# Machine-learning estimates (not first-principles results)

With ML-r2SCAN+U, we obtain for RbTaO3 (space group C2/m) a static dielectric constant ε0 of 16.
With ML-r2SCAN+rVV10, we obtain for the trigonal SiO₂(101̄0)/trigonal Te(101̄0) interface (remark: this method failed a lab check) a W_sep of 1.0 J m-2.
Calculations on the cubic Ta₃Al₂C(100)/monoclinic Bi₂O₃(101̄) interface with ML-r2SCAN+rVV10 (remark: this method failed a lab check) yield a W_sep of 2.9 J m-2.
Calculations on triclinic Hg₆H₁₂Li₂O₁₂S₂ (space group P1̄) with ML-r2SCAN+rVV10 yield a conduction-band effective mass of 0.6 m₀.